At the ML-r2SCAN meta-GGA level, monoclinic MnPd$_{6}$Cu$_{2}$ (space group C2/m) shows a formation energy with SOC of -0.2 eV per atom.
At the ML-r2SCAN meta-GGA level, orthorhombic CaPd$_{5}$Ga$_{7}$ (space group Imm2) shows a resistivity × MFP, worst axis of 26 ×10⁻¹⁶ Ω m².
At the ML-r2SCAN meta-GGA level, monoclinic Y$_{8}$Fe$_{2}$Ag (space group Cm) shows a ρ$_{0λ}$ product of 51 ×10⁻¹⁶ Ω m².
At the ML-vdW-DF-cx level, orthorhombic BiSi$_{3}$ (space group Cmcm) shows a N(E$_{F}$) of 0.26 per eV per atom.
According to ML-r2SCAN meta-GGA, monoclinic Ba$_{3}$ZnCuO$_{4}$ (space group C2/m) has a Poisson's ratio σ of 0.31.
According to ML-r2SCAN meta-GGA, orthorhombic CaPdAl (space group Imma) has a c$_{V}$(298 K) of 0.41 J/(g K).
At the ML-r2SCAN meta-GGA level, cubic Au$_{2}$Se (space group Pn$\bar{3}$m) shows a vibrational Helmholtz energy A$_{vib}$ at 200 K of -30 meV/atom.
At the ML-r2SCAN meta-GGA level, orthorhombic La$_{2}$Pt$_{3}$SnGe$_{4}$ (space group P222$_{1}$) shows a universal elastic anisotropy index of 0.17.
According to ML-r2SCAN meta-GGA, Na3AgH4 (space group Pmn21) has a splitting of the top two valence bands of 0.01 eV.
At the ML-r2SCAN shifted to the HSE06 gap level, tetragonal K$_{3}$PaF$_{8}$ (space group I4/mmm) shows a Δn at 589 nm of 0.004.
According to ML-r2SCAN meta-GGA, monoclinic Mo$_{7}$B$_{2}$ (space group C2/m) has a magnitude of the spin polarisation P at the Fermi energy of 2 %.
According to ML-r2SCAN+U, orthorhombic CoSiF$_{6}$ (space group Iba2) has a vibrational Helmholtz energy A$_{vib}$ at 200 K of 58 meV/atom.
According to ML-r2SCAN meta-GGA, monoclinic MnTa$_{2}$Ge$_{6}$ (space group C2/m) has a maximum sphere-projected spin moment of 2.9 Bohr magnetons.
At the ML-r2SCAN meta-GGA level, cubic Cu$_{7}$P (space group Fm$\bar{3}$m) shows an interband contribution to ε$_{2}$ at 0.5 eV of 103.
According to ML-r2SCAN meta-GGA, Ti2GeSi3 (space group Pmmn) has a spectral reflectance R(λ) at 650 nm of 53 %.
According to ML-r2SCAN meta-GGA, SrCaAuHf3 (space group Fmmm) has an interband contribution to ε$_{2}$ at 0.75 eV of 34.
According to ML-r2SCAN and r2SCAN+rVV10, LiBa2Br5 (space group P63/m) has a frequency of the highest polar LO mode of 341 cm-1.
According to ML-r2SCAN meta-GGA, tetragonal LaY(PO$_{4}$)$_{2}$ (space group I$\bar{4}$) has a Debye temperature θ$_{D}$ of 519 K.
According to ML-r2SCAN+U and HSE06, monoclinic CoNiP$_{2}$O$_{7}$ (space group C2) has a maximum TSM electromechanical coupling k² of 11 %.
At the ML-r2SCAN meta-GGA level, rhombohedral VCTc$_{4}$Ga$_{2}$ (space group R$\bar{3}$m) shows an electrical resistivity times electron mean free path (ρ·λ) for transport along the best axis of 12 ×10⁻¹⁶ Ω m².
At the ML-r2SCAN meta-GGA level, monoclinic HfZr$_{3}$Mo$_{8}$O$_{32}$ (space group C2) shows a Debye velocity of 2.9 km/s.
At the ML-r2SCAN+rVV10 with HSE06 band edges level, cubic TiPtGe(110) deposited on cubic PbS(100) shows a conduction-band edge of TiPtGe above that of PbS of 1.2 eV.
According to ML-r2SCAN meta-GGA, trigonal Sr$_{2}$Zn$_{2}$O$_{2}$TeS (space group P3m1) has a mean energy of the longitudinal polar phonons of 38 meV.
At the ML-r2SCAN+rVV10 level, monoclinic Ca$_{6}$CdBi$_{2}$Sb$_{2}$Pd$_{2}$ (space group C2/c) shows a formation energy with SOC of -0.9 eV per atom.